Machine-learning estimates, not calculations

Q: What does estimated r2SCAN+rVV10 give for Fd-3m La2Zr2O7(110) on Fm-3m SnTe(110)?
A: The work of separation is 0.46 J/m².

Task: estimate the estimated r2SCAN+rVV10 result for LaCd(111) [Pm-3m]/HgIn(01-12) [R-3m].
Answer: work of separation 2.05 J/m²